# A fitted model's guesses for possibly hypothetical materials (not calculations)

Calculations on Ti10V9In6Ru5 (space group I-4) with ML-GGA-PBEsol yield a heat of formation of -0.2 eV atom⁻¹.
Calculations on TaRb2F7 (space group Pnma) with ML-r²SCAN yield a CBM effective mass of 29 m0.
With ML-r2SCAN with HSE06 band edges, we obtain for a substitutional platinum impurity at the hafnium site (PtHf) in HfMgN2 (space group Pna21) (remark: further charges may be stable) an ε(+/0) − Ev of 1.3 eV.
Calculations on an InCu2Y2(010) slab (space group Cmmm) with ML-r²SCAN yield a surface energy per unit area of 1.2 J/m².
With ML-r2SCAN+rVV10, we obtain for hexagonal Sc5Ge3(0001) on top of rock-salt PbPo(111) (remark: this method failed a lab check) a work of separation (WoS) of 2.0 J/m².
With ML-r2SCAN+rVV10, we obtain for Al2PtSr8 (space group C2/m) a Drude plasma frequency of 1.7 eV.
With ML-r2SCAN+rVV10, we obtain for Ge19.3Zn8.1Ga5.9Si3.7O63 glass (remark: a learned potential made the glass) a density (d) of 4.3 g/cm^3.
With ML-r²SCAN, we obtain for LaSi on Ge(111) an interface energy of -0.3 J/m².
With ML-r2SCAN+rVV10, we obtain for rhombohedral double perovskite Ba2BiSbO6(01-12) on top of rhombohedral NaLuS2(10-14) (remark: this method failed a lab check) a work of separation (WoS) of 0.8 J/m².
With an ML model of a learned potential, we obtain for amorphous Si11Sb6Te65Ga18 a mass per unit volume of 5.0 g/cm^3.
With ML-r2SCAN+rVV10, we obtain for CuPd(110) on LaOCl(001) (matlockite structure) (remark: this method failed a lab check) an interfacial cleavage energy of 0.6 J/m².
With ML-r2SCAN+rVV10, we obtain for In2Ca2O5 (space group P-3m1) (remark: without LO-TO splitting) a highest Γ-point phonon frequency of 655 cm^-1.
With ML-r2SCAN+U, we obtain for Ta3Te2O10 (space group P42/mcm) (remark: without LO-TO splitting) a highest Γ-point phonon frequency of 863 cm^-1.
With ML-r2SCAN+rVV10, we obtain for P-3m1 Ho2O2Se(01-11) on P63/mmc Cr2AlC(0001) (remark: this method failed a lab check) a work of separation (WoS) of 2.1 J/m².
Calculations on Tm2BaTe4 (space group Pnma) with ML-r2SCAN+rVV10 yield a CBM effective mass of 0.4 m0.
Calculations on CuCaSrClO2F (space group P21) with ML-r2SCAN+rVV10 yield a heat of formation of -2.7 eV atom⁻¹.
With ML-r²SCAN, we obtain for a WAm6O12(10-11) slab (space group R-3) a surface energy per unit area of 1.0 J/m².
Calculations on LaC2 on diamond(100) with ML-r²SCAN yield an interface energy of 3.6 J/m².
With ML-r²SCAN, we obtain for the (100) surface of Ga(SeH)Se (space group Pna21) a surface energy per unit area of 0.2 J/m².
Calculations on Co2ZnSe3S (space group Fd-3m) (temperature: 300) with ML-r2SCAN+rVV10 yield an isotopically pure average lattice thermal conductivity at 300 K (r2SCAN, BTE) of 18 W m⁻¹ K⁻¹.
With ML-r²SCAN, we obtain for Ga4Tl3Sb2P13 (space group P31m) an ε(0) of 20.
With ML-r2SCAN+rVV10 with HSE06 band edges, we obtain for P63/mmc Os(0001) on Pm-3m BaZrO3(100) (remark: this method failed a lab check) a ΦBn of 1.8 eV.
Calculations on a Mg6Ir7Ta4(110) slab (space group Im-3m) with an ML model of the study of adsorption in HSE06+D4 (starting from r2SCAN's structures) yield an E_ads of CO (HSE06+D4) of -2.7 eV.
Calculations on NiHg2S3 (space group C2) with ML-r2SCAN+U yield an estimated energy band gap of 1.0 eV.